# Output of a DFT surrogate (not first-principles results)

an ML model of a dielectric-dependent hybrid+SOC run on NaSbO3/BaSn0.5Ge0.5O3 on K0.5Ag0.5SbO3(001) (remark: this method failed a lab check) finished: conduction band offset E_c(BaSn0.5Ge0.5O3) − E_c(NaSbO3) = -0.59 eV
ML-r²SCAN+rVV10 with HSE06 band edges run on YN (100) [Fm-3m] on top of MgTi2O5 (110) [Cmcm] finished: valence band offset E_v(YN) − E_v(MgTi2O5) = 2.73 eV